# Neural-network predictions (not calculations)

Within ML-r²SCAN+rVV10, a cubic sodium chloride (100)/body-centered tetragonal indium (101) stack, fit 4 (remark: this method failed a lab check) is found to have a work of separation of 0.3 J/m².
Within ML-GGA-PBEsol, a neutral zirconium vacancy in tetragonal ZrSiSb (space group P4/nmm, no. 129) (Zr-rich) is found to have a formation energy of 4.6 eV.
A dilute W impurity in cubic Sb (space group Fm$\bar{3}$m, no. 225) was studied in ML-r²SCAN, where its heat of solution from its element equals 2.7 eV.
The (0001) surface plane of trigonal gallium aluminum selenide (GaAlSe$_3$) (space group P$\bar{3}$m1, no. 164) was studied in ML-r²SCAN+rVV10, where its ionization energy equals 6.3 eV.